These calculated values have been blurred a little, so none is exact

compound, symmetry, system, method, remark, neutral-state association energy [eV]
o-HfO2, Pca21, Ti_Hf substitution paired with a Hf vacancy, approximate HSE06, the host may rearrange around Ti_Hf–v_Hf(0); Ti_Hf–v_Hf can rearrange into a lower defect; v_Hf(0) can rearrange into a lower defect; the host may rearrange around v_Hf(0); v_Hf can rearrange into a lower defect, 0.5